Surrogate-model predictions

compound; theory; remark; result
C2/m TiO(20-1) on P63/mmc InGaO3(10-10); estimated r²SCAN+rVV10; this method failed a lab check: work of separation; work of separation (WoS) 2.1 J/m²
Fm-3m Pd(100) on F-43m BAs(100); estimated r²SCAN+rVV10; this method failed a lab check: work of separation; work of separation (WoS) 3.6 J/m²
Tl(0001)–TaN(10−11) (ε-TaN structure) interface; estimated r²SCAN+rVV10; this method has passed no lab check, and failed one on pairs that react; interfacial cleavage energy 1.4 J/m²
P-42_1c Pd4Se(110)/P-6m2 MoC(11-20); estimated r²SCAN+rVV10; -; work of separation (WoS) 3.9 J/m²
P212121 BeO2H2(001) on R-3m RbSmSe2(10-14); estimated r²SCAN+rVV10; -; work of separation (WoS) 0.7 J/m²
Pmmn RuB2(100)/P-3m1 Co2AlSi2(01-11); estimated r²SCAN+rVV10; -; work of separation (WoS) 3.4 J/m²
Cmcm ZrGe2(010) on Fd-3m MgIn2S4(100); estimated r²SCAN+rVV10; this method failed a lab check: work of separation; work of separation (WoS) 1.4 J/m²
Cmcm CrB(021)/Pnma SrCaGe(001); estimated r²SCAN+rVV10; this method failed a lab check: work of separation; work of separation (WoS) 2.5 J/m²
Fm-3m SrSe(100)/Immm Rb2PtS2(001); estimated r²SCAN+rVV10; -; work of separation (WoS) 0.3 J/m²
Cd(0001)–MgB2(10−11) (aluminium diboride type) interface; estimated r²SCAN+rVV10; this method has passed no lab check, and failed one on pairs that react; interfacial cleavage energy 1.2 J/m²
Fm-3m Li2O(111)/P6_3mc ZnS(10-10) [4H polytype]; estimated r²SCAN+rVV10; -; work of separation (WoS) 0.5 J/m²
I4/mmm Hf3Te2(001)/Pm-3m Ti3AlC(100); estimated r²SCAN+rVV10; -; work of separation (WoS) 1 J/m²